Surrogate-model predictions

Q: What does surrogate HSE give for the (P_O + La_Zr) complex in m-ZrO2?
A: The E_bind for (La_Zr-P_O)²⁻ from La_Zr⁻ + P_O⁻ (positive if bound) is -0.1 eV.

Task: estimate the ML-estimated HSE result for the (C_i + Al_Ca) complex in cubic CaF2 (space group #225).
Answer: E_bind for (Al_Ca-C_i)⁺ from Al_Ca⁺ + C_i⁰ (positive if bound) 1.2 eV

Q: What does ML-HSE give for the (Mg_Hf + Li_Hf) complex in m-HfO2?
A: The E_bind for (Li_Hf-Mg_Hf)⁵⁻ from Li_Hf³⁻ + Mg_Hf²⁻ (positive if bound) is -1.08 eV.

Q: What does ML-predicted HSE give for B on Si's site next to Nb on C's site in 3C-SiC (space group F-43m)?
A: The E_bind for (B_Si-Nb_C)⁰ from B_Si⁻ + Nb_C⁺ (positive if bound) is 1.87 eV.